Formula	Space group	System	Functional	Solution enthalpy referenced to the pure solute element [eV]
tungsten	Pm-3n, No. 223	dilute-limit Cd incorporation	ML-DFT-r2SCAN	2.53
Re	P63/mmc	dilute Mn solute	ML-DFT-r2SCAN	0.22
zirconium	P6_3/mmc, No. 194	dilute-limit Ca incorporation	ML-DFT-r2SCAN	1.10
copper	Fm-3m, No. 225	dilute-limit Al incorporation	ML-DFT-r2SCAN	-0.76
Au	Fm-3m	dilute Hf solute	ML-DFT-r2SCAN	-1.80
molybdenum	Im-3m, No. 229	dilute-limit Sr incorporation	ML-DFT-r2SCAN	4.84
chromium	Im-3m, No. 229	dilute-limit Al incorporation	ML-DFT-r2SCAN	-0.40
aluminum	Fm-3m, No. 225	dilute-limit Sc incorporation	ML-DFT-r2SCAN	-1.22
Sc	I-43m	dilute W solute	ML-DFT-r2SCAN	1.08
body-centered tetragonal indium	-	dilute-limit Ga incorporation	ML-DFT-r2SCAN	0.41
Pt	Fm-3m	dilute Er solute	ML-DFT-r2SCAN	-4.08
ruthenium	P6_3/mmc, No. 194	dilute-limit Ta incorporation	ML-DFT-r2SCAN	-0.71
fcc silver	-	dilute-limit Sc incorporation	ML-DFT-r2SCAN	-0.50